Surrogate-model predictions

[estimated r2SCAN] ZnS (F-43m), 0 state of N atom at an interstitial site, zinc-blende: migration energy = 1.51 eV
[estimated HSE06] rutile SnO2, Mo substituting for Sn in the first coordination shell of one H atom in an interstitial position: defect-pair binding energy for Mo_Sn(0) + H_i(+1) → Mo_Sn–H_i(+1) = 0.2 eV
[surrogate HSE06] ferroelectric orthorhombic HfO2, 1NN complex of the Fe interstitial with the F_O substitutional defect (remark: shallow levels aren't counted): ε(-1/-3) − E_V = 5.51 eV
[ML-estimated HSE06] In0.5Ga0.5As, with In and Ga in alternate (001) planes (the real alloy is mostly random), nearest-neighbor pair of interstitial H and Ba replacing an In atom: binding energy for all-neutral constituents = 1.28 eV
[ML-predicted HSE06] wurtzite GaN (P63mc), Nb on Ga's site next to Ti on Ga's site: pair binding energy for a Fermi level at the conduction band's bottom = 0.4 eV
[ML-predicted HSE06] bixbyite Y2O3, nearest-neighbour pair of Mn at an interstitial site and the O monovacancy (remark: shallow levels aren't counted): (0/-1) level measured from the valence band maximum = 4.97 eV
[ML-estimated HSE06] zinc-blende GaAs, P occupying one Ga site next to an interstitial Li atom: equilibrium binding energy at mid-gap = -0.02 eV
[ML-HSE06] germanium, 1NN complex of Zn occupying one Ge site with Zn substituting for Ge: energy gain upon Zn_Ge(-2) + Zn_Ge(-2) + h⁺ → Zn_Ge–Zn_Ge(-3) = -0.75 eV
[ML-HSE06] 2H-WSe2, C substituting for W paired with substitutional Ca on the W sublattice (remark: shallow levels aren't counted): transition level above valence band (0/-1) = 0.47 eV
[surrogate r2SCAN] TaN (P-6m2), Fe migration by the vacancy mechanism, WC-type, on Ta's site, paired with a vacancy of Ta: migration enthalpy = 3 eV
[estimated HSE06] 2H-MoS2 (P63/mmc), one O atom in place of a host S atom paired with a single Cl atom replacing S at nearest-neighbour distance: binding energy of the complex formed via Cl_S(0) + O_S(0) → Cl_S–O_S(0) = 0.17 eV
[surrogate HSE06] α-quartz GeO2 (P3121), Mn interstitial with one Ti atom in place of a host Ge atom as its nearest neighbour: binding energy of the +2 complex = 0.24 eV